H6C6IO, ML-estimated average atomic volume: 11.66 Å³ (RT)
Properties of Pr4Mn2Sb5 (P-3m1)
ML-estimated a-axis length: 0.398 nm
At ambient conditions the ML-estimated Young's modulus of Zn0.26Pd3.74 is 122 GPa.
The room-temperature ML-estimated elastic constant C13 in Zr0.9Ge0.1O2 is 91 gigapascals.
This thesis concerns In1.6Cu0.7Se2.3, which has an ML-estimated band gap E_g of 1.41 eV.
-- ML-estimated microhardness of TaInGd2S7 is 3.34 GPa
RT ML-estimated dielectric constant of HfSrGeO5: 16.3
Mn3Li2P4H4O12 sample notes — ML-estimated bulk modulus should be 46 GPa.
RbTe2 has a room-temperature ML-estimated fusion temperature of 793 kelvin.
Using Ge0.02S6Sn0.98W2? Its ML-estimated bandgap is 0.63 electronvolts.
fwiw the ML-estimated C12 of Ho3Be4Mn2 is 75 gigapascals
% BiHgTlSe3: ML-estimated forbidden gap = 1.10 electronvolts
The ML-estimated compression modulus of BaMgGe2O6 is 90 GPa.
The ML-estimated electronic permittivity of HgCoF3 is 2.39 at ambient temperature.
The tabulated ML-estimated melting point of PrK3Br6 [Fm-3m] is 920 K.
Thanks — so CsAl0.1W1.9O6 has an ML-estimated band-gap energy of 3.48 electron volts, right?